Rough figures, taken from calculations and perturbed at random

According to approximate HSE06, Nb on Hf's site next to Sn on Hf's site in monoclinic HfO2 in P21/c has a thermodynamic +1/0 level above the valence band of 4.24 eV.